Surrogate-model predictions

At the ML-r2SCAN+rVV10 level, R-3 Y<sub>6</sub>WO<sub>12</sub> (11-20)/Fm-3m SrS (100) shows a work per unit area to separate the interface into two free surfaces of 0.88 J/m2.
According to ML-r2SCAN+rVV10, Fm-3m NaBr (110)/I4/mmm PbF<sub>4</sub> (001) has a work per unit area to separate the interface into two free surfaces of 0.47 J/m2.
At the ML-r2SCAN+rVV10 level, CuPd (110) deposited on graphite-type C (0001) (remark: this method failed its lab check) shows a reversible work per unit area to separate the interface into two free surfaces of 0.54 J/m2.
At the ML-r2SCAN+rVV10 level, Pnma PtGe (001)/P4/nmm LaSF (001) (remark: this method failed a lab check: work of separation) shows a work per unit area to separate the interface into two free surfaces of 0.78 J/m2.